Surrogate-model predictions

- film of HfGe2(010) on Ar(111): ML-predicted r²SCAN+rVV10 (remark: this method failed a lab check: work of separation) work of separation per unit area 0.23 J m-2
- film of TbMg(110) on Mg2Si(110): ML-predicted r²SCAN+rVV10 (remark: this method failed a lab check: work of separation) work of separation per unit area 1.53 J m-2
- film of P2O5(100) on ZnCr2O4(110): ML-predicted r²SCAN+rVV10 work of separation per unit area 0.86 J m-2
- Cr(110) on O-ended PdCoO2(0001) (delafossite structure): ML-predicted r²SCAN+rVV10 (remark: this method has passed no lab check, and failed one on pairs that react) interface separation energy 4.75 J m-2
- I41/amd YVO4(110) on I41/amd YPO4(110): ML-predicted r²SCAN+rVV10 work of separation per unit area 1.35 J m-2
- Immm CsS(101) on Pbca HfO2(011): ML-predicted r²SCAN+rVV10 work of separation per unit area 0.74 J m-2
- film of KAuO2(010) on GaAs(110): ML-predicted r²SCAN+rVV10 work of separation per unit area 0.25 J m-2
- film of HgF2(110) on SrSnO3(010): ML-predicted r²SCAN+rVV10 work of separation per unit area 1.63 J m-2
- film of bcc W(110) on NdCd(100): ML-predicted r²SCAN+rVV10 work of separation per unit area 3.27 J m-2
- film of bcc W(111) on NaMgF3(010): ML-predicted r²SCAN+rVV10 (remark: this method failed a lab check: work of separation) work of separation per unit area 0.96 J m-2
- film of ScNiSb(110) on HfPdSn(110): ML-predicted r²SCAN+rVV10 work of separation per unit area 3.76 J m-2
- film of Sr2Nb5O9(001) on Ni(111): ML-predicted r²SCAN+rVV10 work of separation per unit area 1.96 J m-2
- film of SrTl(110) on YB2(11-20): ML-predicted r²SCAN+rVV10 work of separation per unit area 2.1 J m-2
- film of KTbS2(0001) on TbVO4(100): ML-predicted r²SCAN+rVV10 work of separation per unit area 0.33 J m-2
- film of AlTi4N3(0001) on Ba4Sb2O(001): ML-predicted r²SCAN+rVV10 (remark: this method failed a lab check: work of separation) work of separation per unit area 1.52 J m-2
- film of Al(111) on AlP(111)B: ML-predicted r²SCAN+rVV10 (remark: this method failed a lab check: work of separation) work of separation per unit area 1.01 J m-2
- film of LaCuOSe(102) on MnO2(100): ML-predicted r²SCAN+rVV10 work of separation per unit area 0.98 J m-2
- P-6m2 NbN(10-10) on P42/mnm V8N(110): ML-predicted r²SCAN+rVV10 work of separation per unit area 4.39 J m-2
- Fd-3m TiW(110) [bcc (110)] on I-43m Pd16S7(110): ML-predicted r²SCAN+rVV10 work of separation per unit area 4.38 J m-2
- film of NbAu2(11-20) on Fe2B(211): ML-predicted r²SCAN+rVV10 work of separation per unit area 3.9 J m-2
- P-3m1 Sc2C(0001) on R-3 CaSnF6(01-12): ML-predicted r²SCAN+rVV10 (remark: this method failed a lab check: work of separation) work of separation per unit area 4.59 J m-2
- Be(0001)–Re-terminated rhenium diboride-structured ReB2(0001) interface: ML-predicted r²SCAN+rVV10 (remark: this method has passed no lab check, and failed one on pairs that react) interface separation energy 4.99 J m-2
- Al3Sc(111)–TiO2(110) (brookite type) interface: ML-predicted r²SCAN+rVV10 (remark: this method failed a lab check: a work of adhesion's change between two substrates) interface separation energy 1.6 J m-2
- Fm-3m Pb(110) on P63mc AlN(10-10): ML-predicted r²SCAN+rVV10 (remark: this method failed a lab check: work of separation) work of separation per unit area 1.06 J m-2